Estimates for ideal, clean interfaces

a film of NaMgF3(001) on SiGe(110) was studied in ML-estimated r2SCAN+rVV10, where its separation work equals 0.93 J/m².
Within ML-estimated r2SCAN+rVV10, a film of YN(100) on RuIn3(101) is found to have a separation work of 1.21 J/m².
Within ML-estimated r2SCAN+rVV10, a film of Y5Si3(0001) on Hf(0001) is found to have a separation work of 3.07 J/m².
Within ML-estimated r2SCAN+rVV10, a film of Cr2AlC(0001) on AlP(100) (remark: this method failed a lab check: work of separation) is found to have a separation work of 3.28 J/m².
Within ML-estimated r2SCAN+rVV10, a film of MoP(0001) on Cu3VSe4(110) (remark: this method failed a lab check: work of separation) is found to have a separation work of 2.14 J/m².
Within ML-estimated r2SCAN+rVV10, Cr(110) on La2SiO5(100) (X1 oxyorthosilicate structure) (remark: this method failed a lab check: a work of adhesion's change between two substrates) is found to have an ideal work of separation (W_sep) of 1.41 J/m².
Within ML-estimated r2SCAN+rVV10, a film of tetragonal PbTiO3(100) on ZnSe(110) is found to have a separation work of 0.58 J/m².
Within ML-estimated r2SCAN+rVV10, a film of TiRe(110) on KErS2(0001) (remark: this method failed a lab check: work of separation) is found to have a separation work of 0.41 J/m².